Neural-network predictions for possibly hypothetical materials (not simulated directly).

BaMg2Pt2 [I4/mmm, No. 139] / ML-r2SCAN / unscreened plasma frequency 4.37 eV